A fitted model's guesses for materials that may not exist.

Task: estimate the ML-HSE06+SOC result for the HgCdS (50% Hg)/Zn0.125Mg0.875S0.9375Se0.0625 heterojunction on InP(001) (remark: this method failed a lab check).
Answer: VBM of the first layer relative to the second layer 0.8 eV

Task: estimate the ML-DFT-r2SCAN result for cubic RbBO3 (Fd-3m).
Answer: bulk modulus B 47 GPa